Estimates for ideal, clean interfaces

[ML-r2SCAN+rVV10] iron trigallide (101) covered by erbium(0001) (remark: this method failed a lab check: work of separation): work of separation = 3.19 J/m²
[ML-r2SCAN+rVV10] Cmce Ga(100) on P6/mmm La10Si8O3(10-10): work of separation = 1.95 J/m²
[ML-r2SCAN+rVV10] P63/mmc Ta4AlC3(0001) on Fm-3m Ir(111): work of separation = 6.23 J/m²
[ML-r2SCAN+rVV10] interface between magnesium(0001) and niobium nitride (001) (remark: this method has passed no lab check, and failed one on pairs that react): work of separation = 1.44 J/m²
[ML-r2SCAN+rVV10] barium orthostannate (001) covered by copper tantalum telluride (100): work of separation = 0.76 J/m²
[ML-r2SCAN+rVV10] platinum diphosphide (100) covered by hafnium tritelluride (001) (remark: this method failed a lab check: work of separation): work of separation = 0.56 J/m²
[ML-r2SCAN+rVV10] tellurium trioxide (0001) covered by PtCoO2(0001) (remark: this method failed a lab check: work of separation): work of separation = 3.83 J/m²
[ML-r2SCAN+rVV10] Fm-3m Cu(111) on Pm-3m HfRu(111): work of separation = 3.67 J/m²
[ML-r2SCAN+rVV10] I4/mmm NbPd3(101) on Fd-3m LaNi2(111): work of separation = 3.3 J/m²
[ML-r2SCAN+rVV10] nickel monosilicide (011) covered by gold(110): work of separation = 2.49 J/m²
[ML-r2SCAN+rVV10] Co2MnSn(110) covered by vanadium nitride (100): work of separation = 2.7 J/m²
[ML-r2SCAN+rVV10] Hf3Te2(001) covered by Ti5Te4(110): work of separation = 0.36 J/m²
[ML-r2SCAN+rVV10] Fm-3m LaS(100) on C2/m Ga4GeO8(20-1) (remark: this method failed a lab check: work of separation): work of separation = 1.17 J/m²
[ML-r2SCAN+rVV10] MgPd(110) covered by cadmium(0001): work of separation = 1.75 J/m²
[ML-r2SCAN+rVV10] Ir2Si(100) covered by rhodium(110): work of separation = 5.17 J/m²
[ML-r2SCAN+rVV10] chrome carbide (101) covered by titanium(10-10): work of separation = 5.77 J/m²